Estimates, from a fitted model

For each compound: ML-estimated bandgap [eV]; ML-estimated shear modulus [GPa]
Cs0.98K0.02MnInTe3 (C2/c, No. 15) 1.53, 8.9
SmGa(SbO4)2 3.60, 73
Li2MgSi 0.96, 35.5
BaTiN2 1.64, 49.1
Ag0.95Li0.05ScSe2O8 3.86, 24.8
KCu3TiO4 2.22, 25.6
CuTeAsO 0.77, 20.3
Na2SiCdS4 3.31, 13.5
BaBiO2Br 3.48, 19.1
Gd2AlCrO6 3.92, 106
Li3CeSb2 (P-3m1, No. 164) 0.70, 31.6
K0.01Na2.99AlAs2 1.37, 15.0
BaSO3 5.89, 24.6
RbGdCdSe3 2.71, 15.3
CsZn2La3O7 4.28, 45.0
Yb1.94Dy0.06O3 (Ia-3) 4.99, 66